Approximate values from a learned model for known or invented materials (not first-principles results).

compound, symmetry, theory, result
ZrMoO3(SeO3), P2_1/c, ML-DFT (r2SCAN), ε_∞ 4.59
LaTa7RhO14F13, P21212, ML-DFT (r2SCAN), electronic part of the relative permittivity at the r²SCAN level 3.75
Ba2Bi2O2Te3, C2/m, ML-hybrid DFT (HSE06), ε_∞ 10.2
GeI2, P6_3/m, ML-DFT (r2SCAN), electronic part of the relative permittivity at the r²SCAN level 6.30
LaAsO3, P2_1/m, ML-DFT (r2SCAN), electronic part of the relative permittivity at the r²SCAN level 4.56
FeAsO4, P21/c, "ML-HSE06, on the structure from r2SCAN+U", ε_∞ 3.62
GdO(OH), P21/m, ML-hybrid DFT (HSE06), ε_∞ 3.47
Sb15As5Se18O12, P-1, ML-r2SCAN and r2SCAN+rVV10, ε_∞ 8.2
Y2MgMoO6, P-1, ML-r2SCAN+U and HSE06, ε_∞ 4.29
BePdI4, Ibam, ML-DFT (r2SCAN), electronic part of the relative permittivity at the r²SCAN level 4.77
ZnSnSbP, Cc, ML-hybrid DFT (HSE06), ε_∞ 12.8
ZnAl2Se4, Cmcm, ML-DFT (r2SCAN), electronic part of the relative permittivity at the r²SCAN level 5.83
PtGeF4, P-1, ML-r2SCAN+U and HSE06, ε_∞ 3.21
BaSi7N10, P1, ML-DFT (r2SCAN), ε_∞ 4.16
Ba2Ca(AcO3)2, C2/m, ML-DFT (r2SCAN), ε_∞ 3.79
Sr2Fe3O8, P-1, ML-r2SCAN+U and HSE06, ε_∞ 5.19